Estimates, from a fitted model

Columns: ML-estimated Debye characteristic temperature [K]; ML-estimated bulk modulus K [gigapascals]; ML-estimated ΔH_f [eV atom⁻¹]; ML-estimated highest Raman-active frequency [cm-1]; ML-estimated volume per atom [Å³]
Cs1.23Al0.98Si0.77O0.014 186, 21.2, -0.22, 520, 34.2
scandium sulfide ScS3 (Cmcm) 335, 45.8, -1.5, 531, 19.60
Hf4.8Ti0.2Ga0.53Sn3 intermetallic 272, 119, -0.55, 253, 21.1
W10Si6C 410, 288, -0.18, 582, 13.70
MoNi2Sn (Fm-3m) 241, 174, -0.12, 212, 14.02
AlMoZn 478, 151, -0.23, 373, 14.74
barium tantalum copper telluride BaTaCuTe3 162, 39.5, -0.9, 200, 28.4
SmFe4N12 488, 103, 0.02, 1372, 11.40
MgAl0.94Ga0.06Ge 332, 61, -0.20, 327, 19.29
Sr0.73Ba0.27Sn5 178, 41.1, -0.35, 142, 28.6
Si3TePd 310, 72, -0.24, 448, 20.1
scandium osmium boride ScOs3B2 387, 297, -0.39, 646, 12.53
AlSnY 322, 68, -0.63, 286, 23.2
barium silver oxide Ba2Ag5O6 216, 74, -1.0, 551, 16.58
lanthanum holmium silicide LaHoSi3 (Cmmm) 363, 85, -0.77, 402, 21.0
SrTiSi3 454, 82, -0.54, 424, 18.92
Cu3.9Tl0.1Zr3TiS12 293, 58, -1.2, 410, 19.81
Sb3PdO9 (P-1) 477, 160, -1.4, 817, 11.76
Au2Pb0.9415Ca0.0095 137, 95, -0.03, 167, 20.7
platinum palladium boride Pt0.7Pd0.3B6.09 686, 224, -0.14, 1133, 8.25
Ca3Zn2PtSiO9 411, 127, -2.5, 859, 12.10
bismuth tin sulfide Bi2SnS2 165, 38.8, -0.34, 249, 27.3
CeGa3 intermetallic 277, 81, -0.59, 216, 20.9
SiAg (I41/a) 301, 92, 0.09, 372, 17.45